Machine-learning estimates, not calculations

Ge(111)/BaB2O4(11-20) junction
functional: ML-estimated r2SCAN+rVV10
ideal work of separation: 0.9 J/m²

NiB(010)/V3B2(110) junction
functional: ML-estimated r2SCAN+rVV10
ideal work of separation: 4.8 J/m²

SiB3(010)/YF3(010) junction
functional: ML-estimated r2SCAN+rVV10
ideal work of separation: 0.6 J/m²

V3Sb(111)/Rh(111) junction
functional: ML-estimated r2SCAN+rVV10
ideal work of separation: 5.3 J/m²

YSe(100)/HfIr3(100) junction
functional: ML-estimated r2SCAN+rVV10
ideal work of separation: 3.6 J/m²

NiGe(101)/Ag2BaSnS4(010) junction
functional: ML-estimated r2SCAN+rVV10
remark: this method failed a lab check: work of separation
ideal work of separation: 1.3 J/m²

ZrTe(10-11)/Cu3Au(110) junction
functional: ML-estimated r2SCAN+rVV10
ideal work of separation: 2.7 J/m²

TmAu(100)/Sr2Si(100) junction
functional: ML-estimated r2SCAN+rVV10
remark: this method failed a lab check: work of separation
ideal work of separation: 1.6 J/m²

Fm-3m Th(111) on Fm-3m Cu(111)
functional: ML-estimated r2SCAN+rVV10
ideal work of separation: 3 J/m²

Ta2C(0001)/CrI3(0001) junction
functional: ML-estimated r2SCAN+rVV10
remark: this method failed a lab check: work of separation
ideal work of separation: 1.4 J/m²

P4/mmm PdHg(101) on I41/amd ZrSiO4(110)
functional: ML-estimated r2SCAN+rVV10
remark: this method failed a lab check: work of separation
ideal work of separation: 0.5 J/m²

Cmcm CaTi2O4(001) on Cmcm Hf3AlN(001)
functional: ML-estimated r2SCAN+rVV10
ideal work of separation: 2.5 J/m²

PtSi(100)/AlInN2(100) [wurtzite (11-20)] junction
functional: ML-estimated r2SCAN+rVV10
remark: this method failed a lab check: work of separation
ideal work of separation: 3.1 J/m²

SrMg2N2(0001)/cubic GaN(110) junction
functional: ML-estimated r2SCAN+rVV10
ideal work of separation: 1.9 J/m²

Fm-3m YH2(111) on Pm-3m CoGa(110)
functional: ML-estimated r2SCAN+rVV10
ideal work of separation: 2 J/m²

P4/mbm Nb3B2(100) on I-4 Ni3P(110)
functional: ML-estimated r2SCAN+rVV10
ideal work of separation: 3.8 J/m²

Co2FeAl(110)/Bi2O2Se(103) junction
functional: ML-estimated r2SCAN+rVV10
remark: this method failed a lab check: work of separation
ideal work of separation: 1.6 J/m²

Pm-3m KTaO3(100) on P-3m1 MgI2(01-11)
functional: ML-estimated r2SCAN+rVV10
ideal work of separation: 0.2 J/m²

Cs(100)/MnPd(001) junction
functional: ML-estimated r2SCAN+rVV10
ideal work of separation: 1.1 J/m²

Hf(0001) coating on wolframite-type MgWO4(−111)
functional: ML-estimated r2SCAN+rVV10
remark: this method failed a lab check: a work of adhesion's change between two substrates
ideal work of separation: 2.9 J/m²

CoAl(110)/BaWO4(101) junction
functional: ML-estimated r2SCAN+rVV10
remark: this method failed a lab check: work of separation
ideal work of separation: 0.4 J/m²

FeRh(110)/BaMg2Sb2(0001) junction
functional: ML-estimated r2SCAN+rVV10
remark: this method failed a lab check: work of separation
ideal work of separation: 1.8 J/m²

Y5Ge3(0001)/Zr2InN(0001) junction
functional: ML-estimated r2SCAN+rVV10
ideal work of separation: 2.9 J/m²

ZrSi(010)/tetragonal PbTiO3(210) junction
functional: ML-estimated r2SCAN+rVV10
remark: this method failed a lab check: work of separation
ideal work of separation: 1.5 J/m²